Estimates, from a fitted model

# ML-estimated band gap [eV]; ML-estimated volume per atom [Å³/atom]; ML-estimated heat of formation [eV/atom]
Ca3EuRhO6: 2.00, 12.87, -2.8
BaTi0.5Hf0.5O3: 3.34, 13.71, -3.6
Te0.95S0.05: 0.42, 33.4, -0.01
Ho0.3Eu0.7O0.96: 0.75, 16.13, -3.2
CsAl(WO4)2: 4.73, 17.61, -2.5
CsTlO2: 2.31, 18.92, -1.1
Li6Pr3Sb5: 0.48, 23.7, -1.0
Mg3AgSbS6: 2.25, 21.9, -1.0
Li2ZnSnTe4 (Pc): 1.10, 30.4, -0.63
Sr0.4Ca0.6Ga4O7: 4.68, 13.16, -2.5
Cs2AgBi0.7Sb0.3Br6: 2.14, 36.1, -1.2
AlAs0.7Sb0.3: 1.75, 24.4, -0.48
MgInPSe: 2.27, 25.8, -0.8
Gd1.9Eu0.1S2O: 2.83, 20.0, -2.9
Ge2.17Co0.83O4: 2.88, 12.40, -1.7
SmGaO3: 4.94, 11.34, -3.1
CsCa0.95Tm0.05Cl3: 7.92, 31.7, -2.7
HfTe0.15Se1.85: 0.85, 25.3, -1.4
Na2Cd(SiSe3)2: 2.69, 26.3, -0.9
Cs5Sb(PSe3)4: 2.00, 33.8, -0.75
La0.75Ga0.25BS3: 3.01, 20.4, -1.3
ZrO3 (P2_1/m): 4.69, 11.64, -2.9
Ga1.36Sb0.64Te0.06: 0.64, 23.9, -0.13
LiCl0.25Br0.75: 7.53, 20.1, -1.9
RbBi0.9Sb2.1Te5: 0.32, 35.0, -0.33
Na2In2SiSe6: 2.64, 27.9, -0.9
Li2SrH4: 4.17, 11.16, -0.51
HgCo2O4 (Fd-3m): 1.58, 10.66, -1.1
Ni0.1Pb0.9SO3: 3.67, 14.85, -1.4
FeCu0.9Mg0.1O2: 1.45, 11.36, -1.4
Y0.0382Co0.3438Zn2.608O4: 2.46, 11.37, -1.6
HgGeAsSe4: 1.63, 26.0, -0.25